Estimated by a model fitted to DFT

cubic YPt3(100)/tetragonal InGaAs2(100) [zincblende (110)] junction by estimated r²SCAN+rVV10 (remark: this method failed a lab check: work of separation) → work of separation 2.6 J m⁻²
R-3m Bi2Te2Se(0001) on Fd-3m Bi2Sn2O7(110) by estimated r²SCAN+rVV10 → work of separation 0.2 J m⁻²
A15 Nb3Au(111)/fcc Cu(100) junction by estimated r²SCAN+rVV10 → work of separation 3.4 J m⁻²
fcc Cu(110)/orthorhombic Si2N2O(110) junction by estimated r²SCAN+rVV10 (remark: this method failed a lab check: work of separation) → work of separation 1.7 J m⁻²